Crystal	Space group	Case	Method	Remark	Result
orthorhombic Cu2HgO4	Pbcm	copper self-interstitial	ML-DD-RSH-CAM	further charges may be stable	transition level ε(+/0) measured from the VBM 1.8 eV
SnO2-terminated BaSnO3 (001)/Mg (0001) interface	-	-	ML-r²SCAN+rVV10	this method failed a lab check	work of separation 2.2 J m-2
amorphous B-C-Si-H (15 at.% C, 13 at.% Si and 6 at.% H, balance B, 1.777 g/cm3)	-	-	ML-r²SCAN+rVV10	a learned potential made the glass	formation energy per atom (E_form) 0.4 eV per atom
tetragonal Ni2IF3	P4/nmm	-	ML-r2SCAN	-	compression modulus 43 GPa
hexagonal hafnium	P63/mmc	nickel dissolved at low concentration	ML-r2SCAN	-	enthalpy of solution from the pure element 0.7 eV
orthorhombic Zn2GaAsN4	Pmn21	(010) face	ML-r2SCAN	-	E_vac − E_VBM 5.5 eV
rhombohedral BaScGaSe4	R-3	absolute temperature 300 K	ML-r²SCAN+rVV10	-	phonon thermal conductivity of the isotopically pure crystal 1.3 W/m-K
K2Zn2Ga7P9	Imm2	C on P's site	ML-HSE06	further charges may be stable	transition level ε(0/−) measured from the VBM 0.1 eV